Machine-learning estimates, not calculations

At the ML-predicted r²SCAN+rVV10 level, the TiAl(001)/WSe₂(0001) interface (remark: this method failed a lab check: work of separation) shows a work per unit area to separate the interface into two free surfaces of 1.67 J m⁻². At the ML-predicted r²SCAN+rVV10 level, Pm-3m CoAl(110) on Pm-3m SrMg(110) shows a work per unit area to separate the interface into two free surfaces of 2.11 J m⁻². According to ML-predicted r²SCAN+rVV10, the Cs₂SnCl₆(111)/HfS₂(0001) interface has a work per unit area to separate the interface into two free surfaces of 0.25 J m⁻². According to ML-predicted r²SCAN+rVV10, P63/mmc Be(10-10) on P21/m PbTi3O7(100) (remark: this method failed a lab check: work of separation) has a work per unit area to separate the interface into two free surfaces of 1.08 J m⁻².